Crystal & Functional & Remark & Ideal work of separation [J m-2] \\
\hline
Fm-3m HfB12(100) on Ima2 Ca2Al2O5(010) & ML-r2SCAN+rVV10 & this method failed a lab check & 2.3 \\
ZnSe(110) (F$\bar{4}$3m) deposited on Mo$_{5}$Si$_{3}$(101) (I4/mcm) & ML-r2SCAN+rVV10 & this method failed a lab check & 1.8 \\
Co$_{2}$FeAl(110) (Fm$\bar{3}$m) deposited on ZrSe$_{2}$(0001) (P$\bar{3}$m1) & ML-r2SCAN+rVV10 & this method failed a lab check & 1.1 \\
I-42d CdGeAs2(101) on Cc Cu2SiS3(010) & ML-r2SCAN+rVV10 & this method failed a lab check & 0.6 \\
P42/mnm TaO2(110) on Fm-3m BaO(100) & ML-r2SCAN+rVV10 & this method failed a lab check & 0.9 \\
P63/mmc Hf(0001) on F-43m YPtSb(110) & ML-r2SCAN+rVV10 & this method failed a lab check & 2.8 \\
KMgF$_{3}$(110) (Pm$\bar{3}$m) deposited on Ba$_{3}$SiO$_{5}$(001) (I4/mcm), lattice match 2 & ML-r2SCAN+rVV10 & this method failed a lab check & 1.0 \\
Pm-3m SrHg(100) on I23 Bi12GeO20(100) & ML-r2SCAN+rVV10 & this method failed a lab check & 2.0 \\
AuSn(0001) (P6$_{3}$/mmc) deposited on Mo$_{3}$B$_{2}$(100) (P4/mbm) & ML-r2SCAN+rVV10 & this method failed a lab check & 3.4 \\
Ta$_{5}$Ge$_{3}$(110) (I4/mcm) deposited on YSi$_{2}$(001) (I4$_{1}$/amd), lattice match 2 & ML-r2SCAN+rVV10 & this method failed a lab check & 3.5 \\
C2/c Ba2ZnO3(010) on Pbcn Co2S3(100) & ML-r2SCAN+rVV10 & this method failed a lab check & 0.7 \\
Fe$_{2}$B(001) (I4/mcm) deposited on Mg$_{3}$Sb$_{2}$(0001) (P$\bar{3}$m1), lattice match 2 & ML-r2SCAN+rVV10 & this method failed a lab check & 1.8 \\